Estimates, from a fitted model

For each compound: ML-estimated band gap [electron volts]; ML-estimated linear expansion coefficient [10⁻⁶/K]
O2TeY2 = 2.18 13.8
Ag2SrGe0.3Si0.7S4 = 2.08 14.3
LiP0.95N0.05H2O2 [C2/m, monoclinic] = 6.26 26.5
CoGdO3 = 1.27 10.0
AgGaGe0.7Sn0.3Se4 = 1.85 9.1
CsSe3Si [Pna2_1, orthorhombic] = 2.43 28.0
O4V = 2.10 23.4
Cd12Ge17In8O58 = 3.57 6.4
ClF3H12O6 [P2_1/c, monoclinic] = 7.08 35.5
Bi2IBr0.3Cl0.7O2 = 1.86 20.9
Al0.9In0.1Sb0.467As0.533 = 1.59 4.6
Bi2CoLi2O11S2 = 3.11 15.2
GeTe4Ti [Cmc2_1, orthorhombic] = 0.31 15.2
Sn0.5Ge0.5S = 1.37 13.5
Br4Cs2Pd [P4/mmm, tetragonal] = 1.93 41.6
CsLuO2 = 4.64 12.6